monolayer WSi2N4 on Ag(100)
functional: ML-r2SCAN+rVV10
unrelaxed work of separation: 0.43 J/m²